Surrogate-model predictions (not first-principles results):

Fe2YSi6 (Immm, #71) / ML-DFT (r2SCAN) / unscreened plasma frequency: 2.4 eV
SiGe (Ge fraction 0.96875)/Ge heterostructure, coherently strained to (001)-oriented Si / ML-HSE06+SOC (remark: this method failed a lab check) / valence band offset Ev(Si0.03125Ge0.96875) − Ev(Ge): 0.0 eV
BiBa4AsO (I4mm, #107), (110) surface, from the bulk band edges / ML-r2SCAN+rVV10 / VBM depth below vacuum: 2.2 eV
orthorhombic SnMgN2 / ML-DFT (PBEsol) / modulus of elasticity in shear: 61 GPa